According to ML-DFT-r2SCAN, Ca₂HfZr₈Ga₇Ni (space group P4mm, no. 99) has an absorption of a small sphere in water (700 to 1350 nm) of 5.13 μm²/μm³.
According to ML-r2SCAN+rVV10, CsNaCdSiSe₄ (space group C2/c, no. 15) has a volume of 30.0 Å³/atom.